At the ML-r2SCAN+rVV10 level, non-crystalline Al0.55Sr0.34Hf0.11O1.38 (remark: a learned potential made the glass) shows a mean coordination of the cations of 5.2.
At the ML-r2SCAN+rVV10 level, non-crystalline silicon aluminum oxynitride (Si0.73Al0.27O1.403N0.308) (remark: a learned potential made the glass) shows a mean coordination of the cations of 4.0.
At the ML-r2SCAN+rVV10 level, amorphous Zn58Ca27W15 oxide (remark: a learned potential made the glass) shows a mean coordination of the cations of 4.8.
At the ML-r2SCAN+rVV10 level, non-crystalline silicon zirconium oxynitride (Si0.8Zr0.2O1.43N0.38) (remark: a learned potential made the glass) shows a mean coordination of the cations of 4.3.
According to ML-r2SCAN+rVV10, non-crystalline Ti0.72La0.2Ta0.08O1.94 (remark: a learned potential made the glass) has a mean coordination of the cations of 6.1.
According to ML-r2SCAN+rVV10, non-crystalline Ta0.91Zr0.09Ox (remark: a learned potential made the glass) has a mean coordination of the cations of 5.7.
According to ML-r2SCAN+rVV10, non-crystalline Al0.44Mg0.41La0.15O1.3 (remark: a learned potential made the glass) has a mean coordination of the cations of 4.9.
At the ML-r2SCAN+rVV10 level, non-crystalline Hf0.49Al0.34Ti0.17O1.83 (remark: a learned potential made the glass) shows a mean coordination of the cations of 5.7.
At the ML-r2SCAN+rVV10 level, non-crystalline Si0.52Te0.32P0.08Al0.08O2 (remark: a learned potential made the glass) shows a mean coordination of the cations of 4.0.
At the ML-r2SCAN+rVV10 level, non-crystalline Al0.57B0.38Ti0.05O1.53 (remark: a learned potential made the glass) shows a mean coordination of the cations of 4.1.
According to ML-r2SCAN+rVV10, amorphous Hf56Ge36Ta8 oxide (remark: a learned potential made the glass) has a mean coordination of the cations of 5.6.
According to ML-r2SCAN+rVV10, non-crystalline Zr0.91Ba0.09Ox (remark: a learned potential made the glass) has a mean coordination of the cations of 6.6.
According to ML-r2SCAN+rVV10, non-crystalline Al0.73La0.19B0.08Ox (remark: a learned potential made the glass) has a mean coordination of the cations of 4.9.
According to ML-r2SCAN+rVV10, amorphous Hf78Zr15Mo7 oxide (remark: a learned potential made the glass) has a mean coordination of the cations of 6.4.
According to ML-r2SCAN+rVV10, amorphous Te76Bi21Ti3 oxide (remark: a learned potential made the glass) has a mean coordination of the cations of 4.5.
According to ML-r2SCAN+rVV10, non-crystalline Sn0.45Ge0.29Zn0.15Te0.11O1.85 (remark: a learned potential made the glass) has a mean coordination of the cations of 5.1.